{"compound": "Al0.875Ga0.125P0.6875Sb0.3125/GaP0.8125Sb0.1875 on Al0.9375Ga0.0625As0.3125P0.6875(001)", "method": "ML-HSE06 + spin-orbit coupling", "remark": "this method failed a lab check", "CBM of GaP₀.₈₁₂₅Sb₀.₁₈₇₅ relative to Al₀.₈₇₅Ga₀.₁₂₅P₀.₆₈₇₅Sb₀.₃₁₂₅ [eV]": 0.46}
{"compound": "In₀.₃₁₂₅Al₀.₆₂₅Ga₀.₀₆₂₅P/Al₀.₃₇₅Ga₀.₆₂₅As₀.₈₁₂₅Sb₀.₁₈₇₅ grown on In₀.₃₁₂₅Ga₀.₆₈₇₅As(001)", "method": "ML-HSE06 + spin-orbit coupling", "remark": "this method failed a lab check", "CBM of Al₀.₃₇₅Ga₀.₆₂₅As₀.₈₁₂₅Sb₀.₁₈₇₅ relative to In₀.₃₁₂₅Al₀.₆₂₅Ga₀.₀₆₂₅P [eV]": 0.23}